Surrogate-model predictions

Crystal & Symmetry & System & Theory & Remark & Result \\
\hline
hexagonal La2O3 & P-3m1 & Cd on La's site next to Si on La's site & ML-predicted HSE06 & shallow levels aren't counted & charge-state transition level (0/-2) referenced to the VBM 4.73 eV \\
theta-Al2O3 & C2/m & Li on Al's site next to interstitial vanadium (V, which isn't a vacancy) & ML-estimated HSE06 & shallow levels aren't counted & charge-state transition level (+1/0) referenced to the VBM 0.9 eV \\
beta-Si3N4 & P63/m & Ga on Si's site next to P on Si's site & ML-estimated HSE06 & shallow levels aren't counted & charge-state transition level (-2/-4) referenced to the VBM 5.55 eV \\
silicon & - & O on a lattice site paired with Sn on a lattice site & ML-predicted HSE06 & shallow levels aren't counted & charge-state transition level (+2/+1) referenced to the VBM 0.21 eV \\
ordered Hf0.5Zr0.5O2 & Pc & B-for-Zr substitution paired with a Cu-for-Hf substitution, alloy with ordered site occupancy & surrogate HSE06 & shallow levels aren't counted & charge-state transition level (-3/-4) referenced to the VBM 3.03 eV \\
h-boron nitride & - & Se-for-N substitution paired with an interstitial O atom & surrogate HSE06 & shallow levels aren't counted & charge-state transition level (+1/0) referenced to the VBM 1.92 eV \\
aluminum nitride & - & Ga-for-N substitution paired with a N interstitial & ML-estimated HSE06 & shallow levels aren't counted & charge-state transition level (+1/0) referenced to the VBM 3.03 eV \\
MgO & Fm-3m & Be on Mg's site next to S on O's site & ML-predicted HSE06 & shallow levels aren't counted & charge-state transition level (0/-1) referenced to the VBM 6.43 eV \\